Estimated by a model fitted to DFT

Crystal	Symmetry	Case	Theory	Remark	Result
SiC	-	+1 state of Fe_int, 3C	ML-r2SCAN	-	long-range migration barrier 2.52 eV
HfO2	Pca21	Mg on Hf's site next to P on Hf's site	ML-HSE06	shallow levels aren't counted	ε(-3/-5) − E_V 5.39 eV